compound  method  remark  work of separation [J/m²]
Cr2AlC(0001) with a Ti2AlN(0001) overlayer  ML-r2SCAN+rVV10  this method failed a lab check  5.77